Crystal, Symmetry, Functional, Shear modulus [GPa]
KMoN2, Cmce, ML-r2SCAN, 17
NbMoW9Au3C5, Pm, ML-r2SCAN, 128
Ba4PtGa4, P42/nmc, ML-r2SCAN, 14
AgBa4MnWTeO12, Cm, ML-r²SCAN+U, 43
Ti2TaSe2N, P-3m1, ML-r2SCAN, 93
Mg5AgIn8, I-4, ML-r2SCAN, 12
MnCu5, P-3m1, ML-PBEsol, 58
Sr4ZnGa3, C2/m, ML-r2SCAN, 16
Li2MnV3S8, R3, ML-r2SCAN, 30
ordered Ag3BiTe1.5Se1.5, C2/m, ML-r2SCAN, 14
Na3Au5S4, R-3m, ML-r2SCAN, 8
Y2Ge2Sb, C2/m, ML-r2SCAN, 33
TaMoPdPt, Pmmm, ML-r2SCAN, 133
sodium trihydroxozincate, P42bc, ML-r2SCAN, 17
CuMgGaTe3, Cm, ML-r²SCAN+rVV10, 20
MgLa2GeN4, Cmcm, ML-r2SCAN, 61